NiCoMnF6 (P42nm), at 300 K by ML-r2SCAN+U => isotopically pure lattice thermal conductivity 7 W m⁻¹ K⁻¹